At the ML-r²SCAN+U+rVV10 level, trigonal ZnFe2I2Br6 (P-3, No. 147) shows a formation enthalpy of -0.6 eV/atom.